These calculated values have been blurred a little, so none is exact.

For Si-site Ge adjacent to Si-site Ge in β-silicon nitride (P6_3/m), the approximate HSE binding energy of the complex for EF at the VBM (energy released on pairing) is about -0.34 eV.
In the case of Hf-site In adjacent to O-site C in monoclinic hafnia (P2_1/c) (remark: the host may rearrange around C_O–In_Hf(+5); the host may rearrange around C_O(+6); C_O(+6) may not be converged), the binding energy of the complex for (C_O–In_Hf)^{•••••} from C_O^{••••••} + In_Hf′ (energy released on pairing) from approximate PBE0 is 2.12 eV.
Modelling Zn-site Na adjacent to Zn-site Li in zinc oxide (remark: Li_Zn probably holds its hole too weakly here; a level of Na_Zn may be missing) with approximate r²SCAN, one finds that the binding energy of the complex for (Li_Zn–Na_Zn)′′ from Li_Zn′ + Na_Zn′ (energy released on pairing) is -0.51 eV.
Entry for Y-site Zr adjacent to Y-site Si in cubic yttria: approximate PBE0 binding energy of the complex for (Si_Y–Zr_Y)^{•••} from Si_Y^{••} + Zr_Y^{•} (energy released on pairing) = -0.63 eV.
Question: For the O vacancy adjacent to Sr-site Na in tetragonal STO (I4/mcm) (remark: sensitive to the host's soft mode; the perfect host can distort, which the reference lacks), what is the binding energy of the complex for Fermi level at the host's own trapped hole's level (energy released on pairing) in approximate HSE? Answer: about 0.42 eV.
What does approximate r²SCAN give for the binding energy of the complex for (Ge_C–O_C)^{••} from Ge_C^{×} + O_C^{••} (energy released on pairing) of Ge on C's site next to O on C's site in C (Fd-3m)? about 1.48 eV.
We consider Hf-site Ti adjacent to O-site N in ferroelectric orthorhombic hafnia, for which the approximate HSE binding energy of the complex for (N_O–Ti_Hf)′ from N_O′ + Ti_Hf^{×} (energy released on pairing) is 0.1 eV.
If approximate HSE is used for C on S's site next to C on S's site in 2H-WS2 (P63/mmc), the resulting binding energy of the complex for (C_S–C_S)^{×} from C_S^{×} + C_S^{×} (energy released on pairing) is 0.6 eV.
For Zn on Ga's site next to a vacancy of Ga in wurtzite GaN (P63mc) (remark: Zn_Ga–v_Ga can rearrange into a lower defect), we find the approximate r²SCAN binding energy of the complex for (Zn_Ga–V_Ga)′′′ from Zn_Ga′ + V_Ga′′ (energy released on pairing) to be about -0.7 eV.
In approximate r²SCAN, the binding energy of the complex for (Sc_Si–H_i)′′ from Sc_Si′ + H_i′ (energy released on pairing) associated with a H interstitial adjacent to Si-site Sc in 4H-silicon carbide is about 0.19 eV.
Q: What is the approximate HSE binding energy of the complex for EF at the CBM (energy released on pairing) for C on O's site next to Zr on Si's site in α-quartz SiO2 (P3221) (remark: C_O–Zr_Si(-2) has rearranged away from the named sites)? A: 0.7 eV.
Our approximate HSE estimate of the binding energy of the complex for (F_S–V_S)^{×} from F_S^{×} + V_S^{×} (energy released on pairing) for the S vacancy adjacent to S-site F in 2H-molybdenum disulphide (P6_3/mmc) is about 0.37 eV.
Approximate r²SCAN predicts the binding energy of the complex for (Hf_Al–Zr_Al)′ from Hf_Al^{×} + Zr_Al′ (energy released on pairing) for Hf on Al's site next to Zr on Al's site in alpha-Al2O3 (R-3c) to be about 2.4 eV.
